Surrogate-model predictions

| Crystal | Functional | W$_{sep}$ [J/m2] |
|---|---|---|
| R-3m Ti8C5(01-15) on Pnma PtSi(100) | estimated r2SCAN+rVV10 | 3.48 |
| Pm-3m SrHg (110) covered by Pm-3m BaMoO$_3$ (100) | estimated r2SCAN+rVV10 | 1.97 |